Machine-learning estimates, not calculations

Formula  Space group  Case  Functional  Remark  Result
orthorhombic yttrium fluoride  -  Se diffusing interstitially, charge state +2  surrogate HSE  -  migration barrier 1.24 eV
wurtzite zinc oxide  -  defect pair of a substitutional Te impurity at the O site and a substitutional Ag impurity at the Zn site  surrogate HSE  shallow levels aren't counted  (0/+1) donor level below the conduction band 1.63 eV
4H-silicon carbide  P6<sub>3</sub>mc  defect pair of Ni in an interstitial position and a substitutional P impurity at the C site  ML-HSE  -  pairing energy (n-type limit, E<sub>F</sub> = E<sub>c</sub>, isolated defects minus complex) 0.7 eV
cubic diamond (carbon)  -  defect pair of the C self-interstitial and a substitutional Sc impurity  estimated HSE  shallow levels aren't counted  (−2/−1) double acceptor level above the valence band 4.72 eV
bixbyite indium oxide  -  defect pair of a substitutional Sn impurity at the In site and a substitutional Cu impurity at the In site  surrogate HSE  -  pairing energy (Cu<sub>In</sub><sup>-1</sup> + Sn<sub>In</sub><sup>+1</sup> → (Cu<sub>In</sub>–Sn<sub>In</sub>)<sup>0</sup>, isolated defects minus complex) 0.48 eV
zinc-blende SiGe  F-43m  Mg on Si's site next to a vacancy of Ge, an ordered alloy  ML-predicted HSE  shallow levels aren't counted  (−1/0) acceptor level below the conduction band 0.77 eV
wurtzite GaN  P63mc  Cd on Ga's site next to Hf on Ga's site  estimated HSE  -  pairing energy (neutral pair from neutral constituents, isolated defects minus complex) 3.29 eV
beta-silicon nitride  P6<sub>3</sub>/m  defect pair of a Si-site vacancy and a substitutional Ca impurity at the Si site  ML-estimated HSE  shallow levels aren't counted  (−3/−2) triple acceptor level below the conduction band 3.11 eV
α-quartz silica  -  defect pair of a substitutional P impurity at the Si site and a substitutional Cu impurity at the Si site  estimated HSE  shallow levels aren't counted  (0/+1) donor level above the valence band 0.82 eV
α-alumina  R-3c  defect pair of a substitutional Nb impurity at the Al site and a substitutional Hf impurity at the Al site  ML-estimated HSE  -  pairing energy (Hf<sub>Al</sub><sup>+1</sup> + Nb<sub>Al</sub><sup>+1</sup> → (Hf<sub>Al</sub>–Nb<sub>Al</sub>)<sup>+2</sup>, isolated defects minus complex) -0.2 eV
tetragonal zirconia  -  Sn diffusing interstitially, charge state +4  estimated HSE  -  migration barrier 2.68 eV
beta-gallium oxide  -  defect pair of Li in an interstitial position and a substitutional Y impurity at the Ga site  ML-estimated HSE  -  pairing energy (Y<sub>Ga</sub><sup>0</sup> + Li<sub>i</sub><sup>+1</sup> → (Y<sub>Ga</sub>–Li<sub>i</sub>)<sup>+1</sup>, isolated defects minus complex) 0.07 eV
silicon-I  -  defect pair of Co in an interstitial position and a substitutional S impurity  estimated HSE  -  pairing energy (S<sub>Si</sub><sup>0</sup> + Co<sub>i</sub><sup>+1</sup> → (S<sub>Si</sub>–Co<sub>i</sub>)<sup>+1</sup>, isolated defects minus complex) 0.9 eV
HfZrO<sub>4</sub> (HZO)  Pc  defect pair of an O-site vacancy and a substitutional Al impurity at the Hf site, an ordered alloy  estimated HSE  -  pairing energy (Al<sub>Hf</sub><sup>-1</sup> + V<sub>O</sub><sup>-2</sup> → (Al<sub>Hf</sub>–V<sub>O</sub>)<sup>-3</sup>, isolated defects minus complex) -0.21 eV
rhombohedral lanthanum aluminate  R-3c  defect pair of the Al self-interstitial and a substitutional Br impurity at the O site  ML-predicted HSE  -  pairing energy (Br<sub>O</sub><sup>+1</sup> + Al<sub>i</sub><sup>+1</sup> + e⁻ → (Br<sub>O</sub>–Al<sub>i</sub>)<sup>+1</sup>, isolated defects minus complex) 0.24 eV
ferroelectric orthorhombic hafnium oxide  -  defect pair of Hf on the O site and a substitutional Ba impurity at the Hf site  ML-predicted HSE  shallow levels aren't counted  (0/+2) transition level below the conduction band 2.4 eV
zincblende zinc telluride  -  Fe diffusing interstitially, charge state +2  ML-HSE  -  migration barrier 0.69 eV
rutile SnO2  P42/mnm  C on O's site next to Cl on O's site  ML-HSE  shallow levels aren't counted  (+3/+5) transition level above the valence band 1.14 eV
diamond-cubic germanium  -  diffusion of Ge-site Sb via Ge vacancies, charge state -1  ML-predicted r²SCAN  -  migration barrier 1 eV
zincblende zinc sulfide  -  Ta diffusing interstitially, charge state +1  ML-predicted r²SCAN  -  migration barrier 1.18 eV
cubic yttrium oxide  Ia-3  defect pair of Cl in an interstitial position and a substitutional N impurity at the O site  ML-HSE  shallow levels aren't counted  (+3/+4) transition level below the conduction band 4.63 eV
HfSiO4  I41/amd  In on Si's site next to N on O's site  estimated HSE  shallow levels aren't counted  (−1/0) acceptor level above the valence band 2.33 eV
bcc tantalum  -  diffusion of Ta-site N via Ta vacancies  surrogate r²SCAN  -  migration barrier 1.26 eV
cubic indium phosphide  F-43m  defect pair of a substitutional Si impurity at the P site and a substitutional C impurity at the P site  surrogate HSE  -  pairing energy (C<sub>P</sub><sup>-1</sup> + Si<sub>P</sub><sup>-1</sup> + 4 h⁺ → (C<sub>P</sub>–Si<sub>P</sub>)<sup>+2</sup>, isolated defects minus complex) 1.5 eV